Predictions of a model fitted to DFT for possibly hypothetical materials (not first-principles results)

La0.51Sc0.4Al0.09O1.27N0.16 glass by ML-r2SCAN (remark: a learned potential made the glass) → formation energy -3.2 eV atom⁻¹
Cu2(Hg2O4)(HPO4)2·4H2O in No. 14 by ML-r²SCAN+U+rVV10 → mh 13 m0
CaZn2P2 in No. 164, (10-12) slab by ML-r2SCAN → surface energy γ 0.7 J m⁻²
Hg2Be2AuAlTe6 in No. 5, interstitial hydrogen by an ML model of the study of a defect (r²SCAN+rVV10, against HSE06's band edges) (remark: further charges may be stable) → defect formation enthalpy at mid-gap EF under the growth conditions most favourable to the defect 1.6 eV
C12H10N4O2 in No. 14 by ML-HSE06 → estimated band-gap energy 3.5 eV
Y0.71Ca0.29O0.37N0.66 glass by ML-r²SCAN+rVV10 (remark: a learned potential made the glass) → Young's modulus of elasticity 84 GPa
Ga2AlAsTe3 in No. 17, tellurium-on-gallium antisite by ML-HSE06 (remark: further charges may be stable) → ε(0/−1) − Ev 0.5 eV
Ni53Au29Ti18 glass by ML-r2SCAN (remark: a learned potential made the glass) → gravimetric density 11.8 g/cc
S68Se13Sb12As7 glass by an ML model of a learned potential → specific mass 3.1 g/cc
Zr2TaNbTl2Pb2O12 in No. 2 by ML-r2SCAN (remark: without LO-TO splitting) → ω_max(Γ) 845 cm-1
Ti4Ta2C3Sb3 in C2/c, Ta migration by the vacancy mechanism, path: the easiest by ML-r²SCAN on a learned potential's paths → migration barrier Em 3.6 eV
film of SrBi2Ta2O9(100) (Cmc2_1) on BeS(100) (F-43m) by ML-r²SCAN+rVV10 with HSE06 band edges → valence band offset ΔEv (positive if lower in BeS) -1.5 eV
Cs2RbPaF8 in No. 119 by ML-r2SCAN → mh 18 m0
NaTl3Br4 in No. 65 by ML-r²SCAN+rVV10 → mh 0.4 m0
Li5Ge2Se5 in No. 2, (001) slab by ML-r²SCAN+rVV10 → ionization potential 5.1 eV
a-Ge0.7La0.3O1.35N0.34/4H-SiC interface by ML-r²SCAN with hybrid band edges (remark: a learned potential made the glass; this method failed a lab check) → conduction band offset ΔEc (positive if lower in 4H-SiC) 0.2 eV
Ba3Ga2As4 in No. 12 by ML-r²SCAN+rVV10 → shear modulus 22 GPa
TcOF4 in No. 176 by ML-r²SCAN+rVV10 → ΔEf -2.1 eV atom⁻¹
Sr(001)/rock salt-type NaCl(110) by ML-r²SCAN+rVV10 with HSE06 band edges → electron injection barrier 0.9 eV
Ba0.5Pb0.5Zr0.5Ge0.5O3/K0.5Na0.5Ta0.25Nb0.75O3 heterojunction, coherently strained to (001)-oriented SrTiO3 by an ML model of a dielectric-dependent hybrid+SOC (remark: this method failed a lab check) → conduction band offset ΔEc (positive if lower in Ba0.5Pb0.5Zr0.5Ge0.5O3) -1.8 eV
CaTi2Zn3 in P4/mmm by ML-r2SCAN → shear modulus 41 GPa
Sr0.5Pb0.5ZrO3/Y0.5Bi0.5ScO3 on BaSn0.5Ti0.5O3(001) by an ML model of a dielectric-dependent hybrid+SOC (remark: this method failed a lab check) → conduction band offset ΔEc (positive if lower in Sr0.5Pb0.5ZrO3) -0.1 eV
Al(001)/ZrO2(−111) (baddeleyite type) by ML-r²SCAN+rVV10 (remark: this method failed a lab check) → W_sep 1.1 J m⁻²
Ta(111) (Im-3m) deposited on CuAlS2(101) (I-42d) by ML-r²SCAN+rVV10 (remark: this method failed a lab check) → W_sep 2.5 J m⁻²